Estimates from a network trained on simulations for materials that may not exist.

KAgInF6 [No. 5] by ML-r2SCAN shifted to the HSE06 gap -> photon energy at which the direct absorption coefficient reaches 1 μm⁻¹ 3.05 eV
GaMoO3 [No. 148] by ML-r2SCAN+U shifted to the HSE06 gap -> photon energy at which the direct absorption coefficient reaches 1 μm⁻¹ 3.18 eV
Mg3Fe5Ni2Ge10O30 [No. 2] by ML-r2SCAN+U shifted to the HSE06 gap -> photon energy at which the direct absorption coefficient reaches 1 μm⁻¹ 3.65 eV
Y2TaIn4SN7 [Pnma] by ML-r2SCAN shifted to the HSE06 gap -> photon energy at which the direct absorption coefficient reaches 1 μm⁻¹ 2.42 eV
KZnGaCl4 [No. 44] by ML-r2SCAN+rVV10 shifted to the HSE06 gap -> photon energy at which the direct absorption coefficient reaches 1 μm⁻¹ 4.83 eV
Rb3Na2TlBr6 [No. 12] by ML-r2SCAN+rVV10 shifted to the HSE06 gap -> photon energy at which the direct absorption coefficient reaches 1 μm⁻¹ 4.67 eV
SnCO2Cl [No. 63] by ML-r2SCAN shifted to the HSE06 gap -> photon energy at which the direct absorption coefficient reaches 1 μm⁻¹ 3.62 eV
Na4SrSb2 [No. 166] by ML-r2SCAN+rVV10 shifted to the HSE06 gap -> photon energy at which the direct absorption coefficient reaches 1 μm⁻¹ 1.56 eV
TlNaZrS3 [No. 15] by ML-r2SCAN+rVV10 shifted to the HSE06 gap -> photon energy at which the direct absorption coefficient reaches 1 μm⁻¹ 2.60 eV
Rb2PdW3O12 [No. 82] by ML-r2SCAN shifted to the HSE06 gap -> photon energy at which the direct absorption coefficient reaches 1 μm⁻¹ 2.78 eV
gadolinium pyrosilicate [No. 92] by ML-r2SCAN shifted to the HSE06 gap -> photon energy at which the direct absorption coefficient reaches 1 μm⁻¹ 6.77 eV
KLaSn3Se5 [No. 160] by ML-r2SCAN shifted to the HSE06 gap -> photon energy at which the direct absorption coefficient reaches 1 μm⁻¹ 1.65 eV